Surrogate-model predictions

Formula  Functional  Remark  Result
orthorhombic RuAs2(101)/cubic GeTe(100) junction  ML-predicted r2SCAN+rVV10  -  work of separation per unit area 1.66 J/m²
Fd-3m C(111) on P63/m Sr3GaN3(0001)  ML-predicted r2SCAN+rVV10  -  work of separation per unit area 2.4 J/m²
Ca(001)/FeB-structured TiB(101)  ML-predicted r2SCAN+rVV10  this method has passed no lab check, and failed one on pairs that react  interface separation energy 2.23 J/m²
cubic LaPd3(100)/monoclinic HgCdO2(100) junction  ML-predicted r2SCAN+rVV10  this method failed a lab check: work of separation  work of separation per unit area 2.67 J/m²
P63/mmc Ti3SiC2(0001) on C2/m Nb6C5(11-1)  ML-predicted r2SCAN+rVV10  -  work of separation per unit area 4.05 J/m²
orthorhombic Co2Si(101)/orthorhombic Ag2BaSnSe4(010) junction  ML-predicted r2SCAN+rVV10  this method failed a lab check: work of separation  work of separation per unit area 2.09 J/m²
cubic ThRh3(111)/monoclinic MoO2(010) junction  ML-predicted r2SCAN+rVV10  -  work of separation per unit area 2.51 J/m²
rhombohedral HgIn(10-14)/orthorhombic SrCO3(001) junction  ML-predicted r2SCAN+rVV10  this method failed a lab check: work of separation  work of separation per unit area 0.48 J/m²